Estimates, from a fitted model

VTaAg$_{6}$S$_{8}$ exhibits an ML-estimated melting point of 1100 K.
CsFe$_{2}$Cl$_{3}$ exhibits an ML-estimated melting point of 760 K.